Machine-learning estimates, not calculations

compound; theory; remark; result
Fdd2 gold(III) oxide (010) grown on Fd-3m germanium(111); surrogate r2SCAN+rVV10; -; work of separation per unit area 2.68 J m-2
C2/m tantalum diantimonide (10-1) grown on Fm-3m iridium(111); surrogate r2SCAN+rVV10; -; work of separation per unit area 2.6 J m-2
P4/mmm TiAlN2(001) [rock salt (100)] grown on Fd-3m zinc gallate (100); surrogate r2SCAN+rVV10; this method failed a lab check: work of separation; work of separation per unit area 3.22 J m-2
C2/m tantalum diantimonide (10-1) grown on P-3m1 titanium diselenide (0001); surrogate r2SCAN+rVV10; -; work of separation per unit area 0.33 J m-2
Pna21 magnesium germanium nitride (010) grown on P-4m2 Ga2AsP(100) [zincblende (110)]; surrogate r2SCAN+rVV10; -; work of separation per unit area 1.48 J m-2
P6/mmm YSi2(11-20) on P63/mmc PtSn(10-10); surrogate r2SCAN+rVV10; -; work of separation per unit area 1.2 J m-2
P42/nmc zirconia(001) grown on R-3m bismuth selenide (0001); surrogate r2SCAN+rVV10; -; work of separation per unit area 0.27 J m-2
Pm-3m LaMg(100) grown on P63/mmc YCuO2(11-22); surrogate r2SCAN+rVV10; this method failed a lab check: work of separation; work of separation per unit area 1.9 J m-2
F-43m cadmium telluride (110) grown on C2/m Gd3BiO3(100); surrogate r2SCAN+rVV10; -; work of separation per unit area 0.49 J m-2
Ni(111) on YAlO3(010) (orthorhombic perovskite structure); surrogate r2SCAN+rVV10; this method failed a lab check: a work of adhesion's change between two substrates; interface separation energy 2.12 J m-2
I4/mcm ditungsten boride (101) grown on P63mc molybdenum mononitride (10-11); surrogate r2SCAN+rVV10; -; work of separation per unit area 5.25 J m-2
I4/mcm copper dialuminide (101) grown on Pnma tin sesquisulfide (001); surrogate r2SCAN+rVV10; this method failed a lab check: work of separation; work of separation per unit area 0.91 J m-2
Fm-3m La(111) on P4/mmm FePt(101); surrogate r2SCAN+rVV10; -; work of separation per unit area 3.4 J m-2
R32 trinickel diselenide (11-20) grown on I4/mcm dinickel boride (101); surrogate r2SCAN+rVV10; -; work of separation per unit area 3.64 J m-2
Ta(110) on CoO-ended PtCoO2(01−11) (delafossite structure); surrogate r2SCAN+rVV10; this method has passed no lab check, and failed one on pairs that react; interface separation energy 4.28 J m-2
P6/mmm YbSi2(10-11) on R-3m Bi2Te2S(0001); surrogate r2SCAN+rVV10; this method failed a lab check: work of separation; work of separation per unit area 0.57 J m-2